# Learned estimates of DFT results for possibly hypothetical materials (not first-principles results)

amorphous Ni90La10 oxide by ML-r2SCAN+rVV10 (remark: a learned potential made the glass) => formation energy -1.63 eV/atom
Cu(111) on V2C(111) (ζ-Fe2N structure) by ML-r2SCAN+rVV10 (remark: this method failed a lab check) => work of separation 3.14 J/m²
Sc3Si on an a-HfO2 substrate by ML-DFT-r2SCAN (remark: a learned potential made the glass; this method failed a lab check) => effective work function 3.33 eV
BaSi7P10 (#1), H at an interstitial site (H_i) by ML-DFT-HSE06 (remark: further charges may be stable) => transition level above valence band (+1/0) 1.33 eV
Rb2LiAlH6 (P-3m1) by ML-r2SCAN+D4 => predicted band gap 3.16 eV
amorphous Ni78Y22 by ML-DFT-r2SCAN (remark: a learned potential made the glass; the modulus is about 15% above a fully relaxed glass's) => Young's modulus 90 GPa
Fe-Ni-Pt compound Fe3NiPt2 (#12) by ML-DFT-r2SCAN => bulk modulus 203 GPa
BiSb3Te8O22 (#15) by ML-r2SCANh => static permittivity 23.8